Estimated by a model fitted to DFT

- TiGe₂ (010) [Fddd] deposited on TaN (11-20) [P-6m2]: ML-r2SCAN+rVV10 interface separation energy 2.9 J/m²
- Ta₄N₅ (100) [I4/m] deposited on LiPd (10-11) [P-6m2]: ML-r2SCAN+rVV10 interface separation energy 2.3 J/m²
- LaRu₂ (100) [Fd-3m] deposited on Nb₃Au (100) [Pm-3n]: ML-r2SCAN+rVV10 interface separation energy 4.6 J/m²
- Fd-3m YRh2(111) on Pa-3 PdSb2(111): ML-r2SCAN+rVV10 interface separation energy 3.4 J/m²
- TiH₂ (112) [I4/mmm] deposited on SnSe (100) [Pnma]: ML-r2SCAN+rVV10 (remark: this method failed a lab check: work of separation) interface separation energy 0.9 J/m²
- Mo (110) deposited on rock salt-type KBr (110): ML-r2SCAN+rVV10 (remark: this method failed a lab check: a work of adhesion's change between two substrates) work of interfacial separation per unit area 0.6 J/m²
- Re (0001) [P6₃/mmc] deposited on TiN (100) [Fm-3m]: ML-r2SCAN+rVV10 interface separation energy 2.5 J/m²
- YCu₅ (10-10) [P6/mmm] deposited on CuAl₂ (110) [I4/mcm]: ML-r2SCAN+rVV10 interface separation energy 2.8 J/m²
- I4/mmm TiH2(112) on Fm-3m TaN(100): ML-r2SCAN+rVV10 interface separation energy 2.5 J/m²
- Pm-3m ScPt(110) on Pa-3 RuTe2(100): ML-r2SCAN+rVV10 (remark: this method failed a lab check: work of separation) interface separation energy 1.8 J/m²
- Si (111) [Fd-3m] deposited on Al₄CO₄ (110) [Cmc2₁]: ML-r2SCAN+rVV10 interface separation energy 1.3 J/m²
- FeAl₆ (100) [Cmcm] deposited on BP (110) [F-43m]: ML-r2SCAN+rVV10 (remark: this method failed a lab check: work of separation) interface separation energy 1.9 J/m²